Rough figures, taken from calculations and perturbed at random

formula; space group; case; functional; remark; result
zinc-blende GaAs; F-43m; indium replacing a gallium atom paired with a lithium atom at an interstitial site; approximate HSE06; -; charge-neutral pair binding energy 0.16 eV
Hf0.5Zr0.5O2 in hafnia's polar orthorhombic form, with Hf and Zr in alternate (001) planes; -; complex of Ga at a Hf site and Y replacing a Zr atom; approximate HSE06; "Ga_Hf–Y_Zr(-4) can rearrange into a lower defect; some electrons of Ga_Hf–Y_Zr(-4) may be the host's own; the host may rearrange around Ga_Hf–Y_Zr(-4); some electrons of Ga_Hf(-3) may be the host's own; the host may rearrange around Ga_Hf(-3)"; binding energy associated with Ga_Hf(-3) + Y_Zr(-1) → Ga_Hf–Y_Zr(-4) -0.6 eV
c-BN; -; first-neighbour pair formed by C substituting for B and a single C atom replacing B; approximate HSE06; -; binding energy with pair and constituents neutral 1.56 eV
monoclinic HfO2; -; complex of In at a Hf site and substitutional Ti on the Hf sublattice; approximate HSE06; -; stabilization energy of the pair in In_Hf(-1) + Ti_Hf(-1) → In_Hf–Ti_Hf(-2) 0.09 eV
beta-Ga2O3; C2/m; F_O substitution beside chlorine replacing an oxygen atom; approximate HSE06; -; binding energy associated with Cl_O(+1) + F_O(+1) → Cl_O–F_O(+2) 0.07 eV
monoclinic ZrO2; -; vacant oxygen site beside an oxygen vacancy; approximate HSE06; -; binding energy associated with v_O(+1) + v_O(+2) → v_O–v_O(+3) -0.26 eV
4H-SiC; P63mc; boron on the carbon site paired with substitutional silicon on the carbon sublattice; approximate HSE06; -; binding energy (positive if they attract) (B_C(0) + Si_C(0) → B_C–Si_C(0)) 0.72 eV
InGaZnO4; P2/m; hafnium atom occupying an indium site beside hafnium at an indium site, an ordered alloy; approximate HSE06; -; binding energy, neutral complex from neutral partners 0.13 eV